According to ML-DFT (r2SCAN), trigonal Ti4Sb2AsS in P-3m1, trigonal has a mean interband ε2 from 800 to 2500 nm of 33.3.

According to ML-DFT (r2SCAN), orthorhombic Ag4Sr3Ge4 in Immm, orthorhombic has a mean interband ε2 from 800 to 2500 nm of 21.7.

According to ML-r²SCAN+rVV10, hexagonal Pd3Se8 in P-6m2, hexagonal has a mean interband ε2 from 800 to 2500 nm of 26.5.

At the ML-DFT (r2SCAN) level, orthorhombic Pd3Cr5 in Cmmm, orthorhombic shows a mean interband ε2 from 800 to 2500 nm of 36.0.

At the ML-DFT (r2SCAN) level, orthorhombic In2Rh2Th in Cmc2_1, orthorhombic shows a mean interband ε2 from 800 to 2500 nm of 34.7.

According to ML-DFT (r2SCAN), monoclinic Co9Nb4Hf3Y2 in Pm, monoclinic has a mean interband ε2 from 800 to 2500 nm of 36.7.

At the ML-DFT (r2SCAN) level, cubic PdIrLaCa in F-43m, cubic shows a mean interband ε2 from 800 to 2500 nm of 48.0.

According to ML-DFT (r2SCAN), hexagonal Ir3GaV4 in P6_3/mmc, hexagonal has a mean interband ε2 from 800 to 2500 nm of 45.6.

According to ML-DFT (r2SCAN), TbScInCu5Rh2 in I4/mmm has a mean interband ε2 from 800 to 2500 nm of 30.5.

At the ML-DFT (r2SCAN) level, tetragonal Rh2DyB2N in I4/mmm, tetragonal shows a mean interband ε2 from 800 to 2500 nm of 15.5.

According to ML-DFT (r2SCAN), monoclinic W9Ta3O8 in Cc, monoclinic has a mean interband ε2 from 800 to 2500 nm of 17.0.

At the ML-DFT (r2SCAN) level, monoclinic AgCo4Ti5 in Cm, monoclinic shows a mean interband ε2 from 800 to 2500 nm of 32.5.

According to ML-DFT (r2SCAN), orthorhombic Co2Zr3N in Cmmm, orthorhombic has a mean interband ε2 from 800 to 2500 nm of 26.1.

According to ML-DFT (r2SCAN), monoclinic NiIrGe2 in P2_1/m, monoclinic has a mean interband ε2 from 800 to 2500 nm of 22.0.

At the ML-DFT (r2SCAN) level, trigonal Au3Pt4Pd6Ir3Sn in P3m1, trigonal shows a mean interband ε2 from 800 to 2500 nm of 68.5.

At the ML-DFT (r2SCAN) level, Yb6Co23 in Fm-3m shows a mean interband ε2 from 800 to 2500 nm of 50.9.